These calculated values have been blurred a little, so none is exact.

The entry for a vertical MoTeS/ZrSSe heterostructure of monolayers (remark: this method failed a lab check: barrier for holes) records the approximate r²SCAN+rVV10 with HSE06 band edges VBO (ZrSSe − MoTeS) as -0.2 eV.
Question: For a vertical LaOI/In2Se3-tet heterostructure of monolayers (remark: this method failed a lab check: barrier for holes), what is the VBO (In2Se3-tet − LaOI) in approximate r²SCAN+rVV10 with HSE06 band edges? Answer: about 2.22 eV.
The predicted VBO (ZrNI − WSe2) for WSe2 on ZrNI (remark: this method failed a lab check: barrier for holes), using approximate r²SCAN+rVV10 with HSE06 band edges, is -0.09 eV.
Based on approximate r²SCAN+rVV10 with HSE06 band edges, the VBO (Mo0.25W0.75Se2 − MoSTe) for MoSTe on Mo0.25W0.75Se2 (remark: this method failed a lab check: barrier for holes) is estimated at -0.45 eV.
In the case of a vertical LaOCl/CH heterostructure of monolayers (remark: this method failed a lab check: barrier for holes), the VBO (CH − LaOCl) from approximate r²SCAN+rVV10 with HSE06 band edges is about 3.2 eV.
For a vertical MoSeTe/WTeSe heterostructure of monolayers (remark: this method failed a lab check: barrier for holes), the approximate r²SCAN+rVV10 with HSE06 band edges VBO (WTeSe − MoSeTe) is about 0.33 eV.
In the case of a vertical PtS2/PtTeS heterostructure of monolayers (remark: this method failed a lab check: barrier for holes), the VBO (PtTeS − PtS2) from approximate r²SCAN+rVV10 with HSE06 band edges is 0.68 eV.
Modelling a vertical TiNBr/SnS heterostructure of monolayers (remark: unreliable, as it has next to no gap; this method failed a lab check: barrier for holes) with approximate r²SCAN+rVV10 with HSE06 band edges, one finds that the VBO (SnS − TiNBr) is 1.17 eV.
[approximate r²SCAN+rVV10 with HSE06 band edges] The VBO (PdS2 − GeI2) for a vertical GeI2/PdS2 heterostructure of monolayers (remark: this method failed a lab check: barrier for holes) is 0.13 eV.
For the VBO (Mo0.25W0.75Te2 − SnSe2) of a vertical SnSe2/W0.75Mo0.25Te2 heterostructure of monolayers (remark: unreliable, as it has next to no gap; this method failed a lab check: barrier for holes), approximate r²SCAN+rVV10 with HSE06 band edges yields about 1.44 eV.
What does approximate r²SCAN+rVV10 with HSE06 band edges give for the VBO (WS2 − BiITe) of a vertical BiITe/WS2 heterostructure of monolayers (remark: this method failed a lab check: barrier for holes)? -0.8 eV.
For a vertical Cu2WS4/HfSe3 heterostructure of monolayers (remark: this method failed a lab check: barrier for holes), we find the approximate r²SCAN+rVV10 with HSE06 band edges VBO (HfSe3 − Cu2WS4) to be about 0.95 eV.
With exchange and correlation described by approximate r²SCAN+rVV10 with HSE06 band edges, the VBO (SiH − In2Se3-oct) for In2Se3-oct on SiH (remark: unreliable, as it has next to no gap; this method failed a lab check: barrier for holes) is 1.44 eV.
For a vertical YOBr/GeBi2Te4 heterostructure of monolayers (remark: this method failed a lab check: barrier for holes), the VBO (GeBi2Te4 − YOBr) at the approximate r²SCAN+rVV10 with HSE06 band edges level of theory is about 2.6 eV.
For a vertical WSeS/PtTeS heterostructure of monolayers (remark: this method failed a lab check: barrier for holes), the approximate r²SCAN+rVV10 with HSE06 band edges VBO (PtTeS − WSeS) is about -0.8 eV.
For a vertical HfSe3/PtSe2 heterostructure of monolayers (remark: this method failed a lab check: barrier for holes), we find the approximate r²SCAN+rVV10 with HSE06 band edges VBO (PtSe2 − HfSe3) to be -0.44 eV.
